Throughout this document, values are a machine-learned model's estimates of what the named functional would produce, not calculations or measurements. Some random noise has been added.

The entry for a Cr interstitial next to a H interstitial in alpha-quartz silicon dioxide (P3₂21, trigonal) records the estimated HSE06 pairing energy (neutral defects, positive means attraction) as 1.53 eV.
Note that the estimated HSE06 association energy (energy cost of separating the pair) for neutral defects for the F–Fe complex (Fᵢ–Fe_In) in bixbyite indium oxide is about 1.1 eV.
Method: estimated r2SCAN+rVV10; property: relaxed interfacial work of separation; structure: an interface holding a sheet density of 9.0e14 Cl atoms per cm² between Cu(111) and ZrC(001) (rock salt structure) (remark: this method has passed no lab check, and failed one on pairs that react); value: about 1.3 J/m².
We report the estimated r²SCAN relaxed film-substrate work of separation for a film of Cd(0001) on ReB2(10-10) (rhenium diboride structure) with 2/3 ML of S at the interface (remark: not checked against measurements) as about 0.4 J/m².
The table lists the estimated HSE06 association energy (neutral defects, positive means attraction) for a Cu–In defect pair (CuLa–InLa) in rhombohedral AlLaO3 as about 0.4 eV.
